Estimates for ideal, clean interfaces

ErMg(111) (Pm3̄m) deposited on GdAlO₃(110) (Pnma) was studied in ML-estimated r²SCAN+rVV10 (remark: this method failed a lab check: work of separation), where its work of separation W_sep equals 2.23 J m-2. Within ML-estimated r²SCAN+rVV10, NbTe₄(100) (P4/mcc) deposited on CuNbO₃(110) (C2/m) (remark: this method failed a lab check: work of separation) is found to have a work of separation W_sep of 0.49 J m-2. NbP(001) (I4₁md) deposited on MnAl(201) (P4/mmm) was studied in ML-estimated r²SCAN+rVV10, where its work of separation W_sep equals 3.78 J m-2. Within ML-estimated r²SCAN+rVV10, NbIr₃(100) (Pm3̄m) deposited on Si₃Ge(110) (P4̄m2) [diamond structure (100)] (remark: this method failed a lab check: work of separation) is found to have a work of separation W_sep of 4.55 J m-2.